{"compound": "non-crystalline SiO2-Li2O-B2O3 (molar ratio 81.7:13.6:4.7)", "method": "ML-r2SCAN with HSE06's shift", "remark": "a learned potential made the glass; this method failed a lab check", "estimated Tauc gap [eV]": 7.18}
{"compound": "non-crystalline B2O3-La2O3 (molar ratio 71:29)", "method": "ML-r2SCAN", "remark": "a learned potential made the glass", "static dielectric constant": 10.2}
{"compound": "Rh3YSi2(20-21) surface", "space_group": "P63/m", "method": "ML-r2SCAN", "work function [eV]": 4.27}
{"compound": "MoSc2C3(111) surface", "space_group": "Pbam", "method": "ML-RPBE", "adsorption energy of H by RPBE [eV]": -0.94}
{"compound": "AgIr2La2", "space_group": "Immm", "method": "ML-r2SCAN", "bulk modulus [GPa]": 104}
{"compound": "amorphous Zr65Ti27Ta8 oxide", "method": "ML-r2SCAN+rVV10", "remark": "a learned potential made the glass", "formation energy [eV/atom]": -3.53}
{"compound": "RuZr5Sr24O36", "space_group": "P-3", "method": "ML-r2SCAN", "shear modulus [GPa]": 52}
{"compound": "C10H21Cl2N3OPt(111) surface", "space_group": "P-1", "system": "from the bulk band edges", "method": "ML-HSE06", "ionization potential [eV]": 6.11}
{"compound": "K2ZrU2SnTe10", "space_group": "Cc", "method": "ML-r2SCAN+rVV10", "formation energy [eV/atom]": -0.88}
{"compound": "GaInMgSe4", "space_group": "P-3m1", "method": "ML-r2SCAN and r2SCAN+rVV10", "static dielectric constant": 10.4}
{"compound": "C8H4N4O2Pb", "space_group": "C2221", "method": "ML-r2SCAN+rVV10", "electron effective mass [m_e]": 4.6}
{"compound": "RuSr3N3", "space_group": "Cmcm", "method": "ML-r2SCAN", "formation energy [eV/atom]": -0.74}